Rough figures, taken from calculations and perturbed at random

When the Ti_Hf–O_i complex in polar orthorhombic HfO2 (space group Pca21) is calculated with approximate HSE06, the (4-/3-) thermodynamic transition level above the valence band edge is 5.52 eV.

When the B_C–Sc_Si complex in 4H-CSi is calculated with approximate HSE06 (remark: B_C–Sc_Si can rearrange into a lower defect), the pairing energy (B_C⁰ + Sc_Si⁰ → (B_C–Sc_Si)⁰, > 0 is attractive) is 1.72 eV.

We ran approximate HSE06 on B on Al's site next to a vacancy of N in wurtzite AlN (space group P63mc) (remark: B_Al–v_N can rearrange into a lower defect) and found that its (+/2+) thermodynamic transition level above the valence band edge is 1.49 eV.

We ran approximate HSE06 on the Ga_Si–S_Si complex in c-Si and found that its pairing energy (Ga_Si⁻ + S_Si²⁺ → (Ga_Si–S_Si)⁺, > 0 is attractive) is 1.26 eV.